Surrogate-model predictions

Task: estimate the ML-HSE06 result for C on O's site next to La on In's site in bixbyite In2O3 in Ia-3.
Answer: binding energy E_b for C_O[6+] + La_In[0] ⇌ (C_O-La_In)[6+] (energy released on pairing) 0.21 eV